Surrogate-model predictions

Compound, Symmetry, System, Theory, Result
beta-Si3N4, -, interstitial Na atom directly beside the P_Si substitutional defect, surrogate HSE06, binding energy of the pair in charge state -4 1.11 eV
zinc-blende GaAs, F-43m, "C on Ga's site next to interstitial vanadium (V, which isn't a vacancy)", surrogate DFT-HSE06, binding energy (energy released on pairing) for Fermi energy at the valence band edge -0.13 eV